{"compound": "amorphous Sb48Se36P16", "method": "ML-r²SCAN", "remark": "a learned potential made the glass", "dielectric constant κ (static)": 33}
{"compound": "amorphous Sn64Sb25Ge11", "method": "ML-r²SCAN", "remark": "a learned potential made the glass", "dielectric constant κ (static)": 30}